Q: What does ML-DFT-r2SCAN give for CoNi6Mn (space group P-1, No. 2)?
A: The Pugh's ratio B/G is 2.08.

Q: What does ML-r2SCAN+rVV10 give for RuHg3Cu6Co2Se12 (space group R-3m, No. 166)?
A: The Pugh's ratio B/G is 3.64.